Estimates, from a fitted model

ML-estimated Debye characteristic temperature [kelvins]
Ta0.97Mo0.03 is 260
SmCo4Ge4 is 410
Gd0.92Ce0.08Ni3 is 300
Ta3ScS6 is 340
GaCo3Ge2 is 450
YbMg0.2Zn1.8Sb2 is 200
Al8Ru4Ce is 420
hexagonal bismuth mononitride (space group P63/mmc, #194) is 240
Sr0.25Ba0.75Si3Ni is 420
BiAgNCl3O3 is 160
Fe3ErSi3 is 470
FeGe2(SN)6 is 250
LuInNi4 is 300
NiCu2 is 380
MgPd1.1Rh0.15Sb is 270
Bi4V3La3 is 180
Ni0.85V1.8P0.2Se4 is 260
RhNbP is 370
PtSr2SeO6 is 300
Ca2Mn2CuP2O2 is 350
Zr2Ni0.74Fe0.26 (space group I4/mcm) is 230
Re4.04Co0.96Sn3 is 250
O13Sm is 240
NbTePtRh is 180